Learned estimates of DFT results for possibly hypothetical materials (not calculations).

ML-r²SCAN+rVV10 gives titanium disilicide (010) (Cmcm)/tetragonal dimolybdenum boride (211) (remark: this method failed a lab check) a separation work of 4.41 J m⁻².

ML-r2SCAN gives a Mo3Ir electrode on a-HfO2 (remark: a learned potential made the glass) an unrelaxed W_sep of 2.86 J m⁻².

ML-r²SCAN+rVV10 with HSE06 band edges gives the ruthenium aluminide (110)–thortveitite-type yttrium disilicate (111) interface an E_c − E_F at the interface of 2.41 eV.

ML-HSE06 gives a (100)-oriented Cr1 Ge1 Na1 O4 surface (I-4) (from the bulk band edges) an ionization energy of 7.75 eV.